Surrogate-model predictions

Formula & System & Method & Remark & Transition level above valence band (-1/-3) [eV] \\
\hline
monoclinic ZrO2 & interstitial F as a nearest neighbour of the Ba-on-Zr substitution & surrogate HSE06 & shallow levels aren't counted & 2.28 \\